HoCoIn5 (P4/mmm) by ML-r²SCAN → transverse sound velocity 2.16 km/s
DyIrGe (Cm) by ML-r²SCAN → transverse sound velocity 2.16 km/s
La3VZn2 (P4/mmm) by ML-r²SCAN → transverse sound velocity 2.00 km/s
Nb3Sn2 (I4/mmm) by ML-r²SCAN → transverse sound velocity 2.84 km/s